Estimated by a model fitted to DFT

ML-r2SCAN+rVV10 run on cubic TiN(100)/fcc Co(110) junction finished: ideal work of separation = 2.6 J m-2
ML-r2SCAN+rVV10 run on cubic TiC(100)/fcc Au(111) junction finished: ideal work of separation = 1.7 J m-2
ML-r2SCAN+rVV10 run on tetragonal Ta2Ni(211)/orthorhombic NiSi(111) junction finished: ideal work of separation = 4.9 J m-2
ML-r2SCAN+rVV10 run on fcc Cu(111)/cubic AlSb(110) junction (remark: this method failed a lab check: work of separation) finished: ideal work of separation = 1.7 J m-2